# ML estimates for materials that may not exist (not first-principles results)

[ML-r2SCAN, quasi-harmonic to first order] rock-salt uranium(III) nitride: mean linear thermal expansion at 300 K by r2SCAN = 6.2 10⁻⁶/K
[an ML model of the study of a defect (r2SCAN, against HSE06's band edges)] ScAl3P4 (space group Amm2), Se on P's site (remark: further charges may be stable): defect's formation energy in mid-gap, under the growth that favours it = -0.18 eV
[ML-r2SCAN] Ta₃TiB₄O₄ (space group F222, #22), (011) facet: work function = 4.43 eV
[ML-r2SCAN+rVV10 with HSE06 band edges] GaSb(111)A (F-43m) with a CoGa(110) (Pm-3m) overlayer (remark: this method failed a lab check): electron barrier = 0.51 eV
[ML-r2SCAN+rVV10] P4/mmm CoPt(100) on F-43m BeTe(110) (remark: this method failed a lab check): work of separation = 1.94 J/m²
[ML-r2SCAN] Ra5P (space group P4/mmm): predicted band gap = 0.00 eV
[ML-r2SCAN with HSE06 band edges] GaN(10-10) with a LaIr₂ overlayer (remark: this method failed a lab check): electron barrier = 1.52 eV
[ML-PBEsol] Ca₅Pr₅Ga₄Pd₆ (space group Immm, #71): resistivity at 300 K = 129 μΩ cm
[ML-r2SCAN] K8Ir3RuO12 (space group P21), (10-1) surface, from the bulk band edges: ionization potential = 2.50 eV
[ML-r2SCAN] PbSe₂O₄ (space group Cm, #8): electronic permittivity = 4.29
[ML-HSE06 with spin–orbit coupling] In₀.₈₁₂₅Ga₀.₁₈₇₅As₀.₁₈₇₅P₀.₈₁₂₅/In₀.₂₅Al₀.₇₅As₀.₇₅Sb₀.₂₅ interface (substrate: InP(001)) (remark: this method failed a lab check): hole barrier from the first layer into the second = -0.25 eV
[ML-r2SCAN] Y₂₁Ga₃HC₈Cl₇ (space group Pm-3m, #221) (remark: without LO-TO splitting): highest zone-center phonon = 556 cm-1
[an ML model of a dielectric-dependent hybrid with spin–orbit coupling] β-Al0.25In0.5Ga1.25O3/β-Ga2O3 on β-In0.25Ga1.75O3(001) (remark: this method failed a lab check): hole barrier from the first layer into the second = 0.09 eV
[ML-HSE06] Zn3GaAl5Se10Te2 (space group Cmcm): predicted band gap = 2.46 eV
[ML-r2SCAN+rVV10 with HSE06 band edges] Li-terminated LiAlO₂(101)/CuAu(101) interface: electron barrier = 3.20 eV
[an ML model of a learned potential] amorphous Si80La16Sc4 oxide: density = 2.91 g/cm³